Learned estimates of DFT results:

monolayer GaTe on Ti3C2Cl2 was studied in ML-r²SCAN+rVV10, where its work per unit area to rigidly separate the interface equals 0.21 J m⁻².
Within ML-r²SCAN+rVV10, ML phosphorene contacted by NbC(100) is found to have a work per unit area to rigidly separate the interface of 0.92 J m⁻².